Surrogate-model predictions

* film of Al (001) on Al2O3 (01−12) (corundum type): estimated r2SCAN+rVV10 (remark: this method failed a lab check: a work of adhesion's change between two substrates) interfacial work of separation 1.07 J/m^2